Surrogate-model predictions for known or invented materials (not simulated directly).

Within ML-r2SCAN, K5Sc3TlSn3F27 (P21/c) is found to have an electronic dielectric constant of 2.15.
IAsTe (P21/c) was studied in ML-r2SCAN, where its clamped-ion permittivity ε_∞ computed with the r2SCAN functional equals 10.8.
N₆ZnZr₄ (C2/m, No. 12) was studied in ML-HSE06, where its electronic dielectric constant equals 8.1.
Within ML-r2SCAN, As₈Ge₂In₅PTe₈ (Cm, No. 8) is found to have a clamped-ion permittivity ε_∞ computed with the r2SCAN functional of 12.5.
Within ML-HSE06, AlCu₂FeO₄ (Pmn2₁, No. 31) is found to have an electronic dielectric constant of 4.99.
ErI₆Li₃ (C2, No. 5) was studied in ML-r2SCAN, where its electronic dielectric constant equals 3.91.
Cl₈Sr₃Tl₂ (Pbca, No. 61) was studied in ML-HSE06, where its electronic dielectric constant equals 2.95.
NiMoO4 (P2/c) was studied in ML-HSE06, on the structure from r2SCAN+U, where its electronic dielectric constant equals 5.48.